Machine-learning estimates, not calculations

ML-r²SCAN+rVV10 predicts that rhombohedral molybdenum diboride (10-14) with an α-Ga(100) overlayer has a work of separation of 2.17 J/m². ML-r²SCAN+rVV10 predicts that A15 tungsten(100) with a 3C-Ag(111) overlayer has a work of separation of 3.26 J/m².